According to ML-r²SCAN, NbCoZnGe in F-43m has an interband ε_2 at 0.5 eV of 30.8. According to ML-r²SCAN, Sc2Au5GaB2 in P4/mbm has an interband ε_2 at 0.5 eV of 76. According to ML-r²SCAN, LiMgCdBRu4 in P4mm has an interband ε_2 at 0.5 eV of 64. According to ML-r²SCAN, MnCu3 in Pmmn has an interband ε_2 at 0.5 eV of 42.3. At the ML-r²SCAN level, NiS2Al5 in I4/mmm shows an interband ε_2 at 0.5 eV of 29.6. At the ML-r²SCAN level, Y2InAs in Amm2 shows an interband ε_2 at 0.5 eV of 14.2. At the ML-r²SCAN level, Mg6ZnIn15Pt in Cmcm shows an interband ε_2 at 0.5 eV of 188. According to ML-r²SCAN, Gd2Y3Zn7Ni8Au6 in F-43m has an interband ε_2 at 0.5 eV of 104. At the ML-r²SCAN level, Sr5Ni4Ga in P4/mmm shows an interband ε_2 at 0.5 eV of 58. At the ML-r²SCAN level, Ho2Hf2Ga in Cmmm shows an interband ε_2 at 0.5 eV of 52. At the ML-r²SCAN level, ordered NiZn0.5Mg0.5 in P4/mmm shows an interband ε_2 at 0.5 eV of 35.1. According to ML-r²SCAN, La5AuIn2 in Pbam has an interband ε_2 at 0.5 eV of 75.